Estimates, from a fitted model

Columns: ML-estimated volume per atom [Å³]; ML-estimated volume modulus [GPa]; ML-estimated hardness [GPa]; ML-estimated formation enthalpy [eV/atom]
Cr3Ge3Bi3H6O14: 11.8, 82, 5.6, -1.5
YbIr5: 16.5, 247, 4.44, -0.28
BaCuB: 23, 48.7, 3.75, -0.10
K4O6: 17.9, 30.9, 1.44, -1.1
TbH4C6SeN2Cl3: 15.5, 16.5, 1.78, -0.44
Ba2As3BiO11: 15.2, 66, 3.69, -2.0
TiRuWO6: 11.0, 210, 9.8, -2.2
CaLa2Cu2O6: 12.9, 119, 6.0, -2.6
Ba2CoFeS4: 24, 51, 2.50, -1.5
Os0.96Ru0.04P2: 14.5, 212, 15.5, -0.55
ZrH7CCl4F5: 14.6, 9.6, 1.11, -1.5
K2BaGeS4: 27, 26.5, 1.56, -1.5
Ca3MnCoSe6: 24, 49.2, 2.50, -1.4
Mn2Gd2H8Br4O7: 13.9, 38.0, 1.83, -1.8
Cd2PIO4: 16.4, 59, 2.71, -1.8
Rb2PtBr6 (rubidium hexabromoplatinate): 32, 13.9, 0.85, -1.2
Mg(TeMo)3: 24, 42.5, 2.52, -0.42
NaBMgWO6: 10.8, 98, 6.7, -2.5
Ca2ZrSe2S2: 25, 58, 2.45, -2.0
Sr7B2N2F3: 22, 53, 4.07, -1.8
TiSb2H14C5O2F4: 11.2, 11.2, 1.50, -0.72
Hf5Si3: 18.2, 146, 12.0, -0.8
La2Ir7: 18.1, 196, 6.4, -0.49
CsSe2Sm: 33, 37.3, 1.59, -2.0
K3Mn3SnF11: 15.6, 54, 1.73, -2.9
F8InSb (P21/m): 14.0, 28.6, 1.96, -2.4
Sr2PCl2O3: 18.1, 49.9, 2.44, -3.0
Ga0.9866Ta0.4934Nb0.5Cr0.0196Fe0.0004O4: 11.2, 203, 10.9, -2.7
RbGaBP2HS9 (P21/c, no. 14): 23, 18.6, 2.19, -0.66
Tb3FeInS7: 21, 68, 3.88, -1.7
SrC5H4N2F5: 11.1, 16.9, 1.67, -1.2
CsNaLaTaO5: 16.7, 70, 5.0, -3.0